| compound | space group | theory | result |
|---|---|---|---|
| triclinic Ag1 Fe3 Ge16 P16 | P1 | ML-r2SCANh | high-frequency relative permittivity 16.1 |
| Sc4C3 | I-43d | ML-HSE | high-frequency relative permittivity 14.0 |
| orthorhombic Ga4 O9 Sr3 | Cmm2 | ML-r²SCAN | high-frequency relative permittivity 3.23 |
| trigonal Be1 S2 Sn1 | P3m1 | ML-r²SCAN | high-frequency relative permittivity 8.4 |
| orthorhombic Au1 Cu1 O2 Tl2 | F222 | ML-r2SCAN+U and HSE06 | high-frequency relative permittivity 6.97 |
| Y3ReS7 | C2221 | ML-HSE | high-frequency relative permittivity 8.1 |
| monoclinic C19H15NOS2 | P2_1 | ML-B3LYP | high-frequency relative permittivity 3.04 |
| orthorhombic Al1 Ga1 Sb2 | Pmn2_1 | ML-r²SCAN | ε∞ (r2SCAN) 12.4 |
| monoclinic barium pentafluoroaluminate (BaAlF5) | P2_1 | ML-HSE | high-frequency relative permittivity 2.15 |
| monoclinic As1 Ga1 Se3 | C2/m | ML-r²SCAN | ε∞ (r2SCAN) 8.01 |
| tetragonal Ba2 Cl1 N1 | I4_1/amd | ML-HSEsol | high-frequency relative permittivity 4.44 |
| tetragonal F8 Hf1 Li2 Sr1 | I-4 | ML-r²SCAN | high-frequency relative permittivity 2.21 |